Surrogate-model predictions for materials that may not exist (not calculations):

formula & space group & functional & result \\
\hline
AsIrLa$_4$Te$_2$ & No. 10 & ML-r²SCAN+rVV10 & ħω_p 2.22 eV \\
AgO$_6$Pd$_3$ & No. 65 & ML-r2SCAN & ħω_p 1.64 eV \\
TaMoIrPt & Pmmm & ML-r2SCAN & ħω_p 6.34 eV \\
BiFe$_3$Nb$_2$ & No. 194 & ML-r2SCAN & ħω_p 2.08 eV \\
Bi$_2$Fe$_3$ & No. 129 & ML-r²SCAN, from the Fermi surface & mean plasma energy ħω_p 4.46 eV \\
Sr2CaRh4Sb3 & P-4m2 & ML-r²SCAN+rVV10 & ħω_p 2.84 eV \\
Co$_2$InTi$_3$ & No. 123 & ML-r2SCAN & ħω_p 2.79 eV \\
B$_2$Mg$_3$Ni$_{32}$PSb$_6$ & No. 123 & ML-r2SCAN & ħω_p 2.25 eV \\